# Output of a DFT surrogate

Ca₂ThCr₃Ag₃S₁₀ (space group No. 62)
functional: ML-r²SCAN+rVV10
estimated smallest direct gap including spin–orbit coupling (SOC): 1.16 eV

MgSn₂S₄ (space group No. 5)
functional: ML-r²SCAN+rVV10
estimated smallest direct gap including spin–orbit coupling (SOC): 1.61 eV

CaYAuTe₃ (space group No. 11)
functional: ML-DFT-HSE06
estimated smallest direct gap including spin–orbit coupling (SOC): 0.54 eV

Tl₄TiO₄ (space group No. 14)
functional: ML-r²SCAN+rVV10
estimated smallest direct gap including spin–orbit coupling (SOC): 2.15 eV

NaY(BH₄)₄ (space group No. 88)
functional: ML-DFT-HSE06
estimated smallest direct gap including spin–orbit coupling (SOC): 7.46 eV

PbSn(BO3)2 (space group R-3)
functional: ML-DFT-HSE06
estimated smallest direct gap including spin–orbit coupling (SOC): 5.10 eV

HgI (space group No. 139)
functional: ML-r²SCAN+rVV10
estimated smallest direct gap including spin–orbit coupling (SOC): 2.06 eV

RbReO₄ (space group No. 14)
functional: ML-DFT-HSE06
estimated smallest direct gap including spin–orbit coupling (SOC): 5.75 eV

Ba₅Ga₂Te₂PdSe₅ (space group No. 1)
functional: ML-DFT-HSE06
estimated smallest direct gap including spin–orbit coupling (SOC): 1.74 eV

Al32O47 (space group P1)
functional: ML-DFT-HSE06
estimated smallest direct gap including spin–orbit coupling (SOC): 5.21 eV

RbPdPaS₃ (space group No. 63)
functional: ML-DFT-HSE06
estimated smallest direct gap including spin–orbit coupling (SOC): 1.65 eV

BiInSi₂Te₆ (space group No. 146)
functional: ML-DFT-HSE06
estimated smallest direct gap including spin–orbit coupling (SOC): 0.93 eV

GeBr₄ (space group No. 14)
functional: ML-r²SCAN+rVV10
estimated smallest direct gap including spin–orbit coupling (SOC): 3.32 eV

AlZrF₇ (space group No. 14)
functional: ML-DFT-r2SCAN
estimated smallest direct gap including spin–orbit coupling (SOC): 6.68 eV

MoB₂S₄ (space group No. 143)
functional: ML-DFT-HSE06
estimated smallest direct gap including spin–orbit coupling (SOC): 2.30 eV

Rb₃Ga₇Si₂I₁₉Br₉ (space group No. 15)
functional: ML-r²SCAN+rVV10
estimated smallest direct gap including spin–orbit coupling (SOC): 2.54 eV

Ba₂CaPbSe₄ (space group No. 10)
functional: ML-r²SCAN+rVV10
estimated smallest direct gap including spin–orbit coupling (SOC): 2.12 eV

KRbYBeVO₆ (space group No. 2)
functional: ML-DFT-HSE06
estimated smallest direct gap including spin–orbit coupling (SOC): 4.85 eV

Ca₁₅U₂Cd₃O₂₄ (space group No. 12)
functional: ML-GW (G₀W₀@r²SCAN)
estimated smallest direct gap including spin–orbit coupling (SOC): 4.42 eV

Ga₂Si₆As₄Se₉ (space group No. 81)
functional: ML-r²SCAN+rVV10
estimated smallest direct gap including spin–orbit coupling (SOC): 1.59 eV

YSc₃Cl₁₂ (space group No. 2)
functional: ML-r²SCAN+rVV10
estimated smallest direct gap including spin–orbit coupling (SOC): 3.70 eV

KSb (space group No. 19)
functional: ML-DFT-HSE06
estimated smallest direct gap including spin–orbit coupling (SOC): 1.08 eV

AgAuGa₂Se₄ (space group No. 82)
functional: ML-r²SCAN+rVV10
estimated smallest direct gap including spin–orbit coupling (SOC): 0.19 eV

Li₆O₂IBr (space group No. 123)
functional: ML-r²SCAN+rVV10
estimated smallest direct gap including spin–orbit coupling (SOC): 4.64 eV

Nd₉At₂ClO₁₂ (space group No. 33)
functional: ML-DFT-r2SCAN
remark: 4f levels left out
estimated smallest direct gap including spin–orbit coupling (SOC): 2.83 eV

AsC10N2H10Cl4 (space group C2/m)
functional: ML-r²SCAN+rVV10
estimated smallest direct gap including spin–orbit coupling (SOC): 1.40 eV

LiI₄ (space group No. 1)
functional: ML-DFT-HSE06
estimated smallest direct gap including spin–orbit coupling (SOC): 1.85 eV

SrSn2Te3 (space group P-3c1)
functional: ML-r²SCAN+rVV10
estimated smallest direct gap including spin–orbit coupling (SOC): 0.78 eV

Cs2RbTlCl4 (space group P2/m)
functional: ML-DFT-HSE06
estimated smallest direct gap including spin–orbit coupling (SOC): 4.82 eV

C₂₁H₁₇NO (space group No. 4)
functional: ML-r²SCAN+rVV10
estimated smallest direct gap including spin–orbit coupling (SOC): 2.86 eV

LaAgZnAs₂ (space group No. 11)
functional: ML-GW (G₀W₀@r²SCAN)
estimated smallest direct gap including spin–orbit coupling (SOC): 0.80 eV

Al(NO₂)(NO₃)₄ (space group No. 14)
functional: ML-DFT-HSE06
estimated smallest direct gap including spin–orbit coupling (SOC): 4.77 eV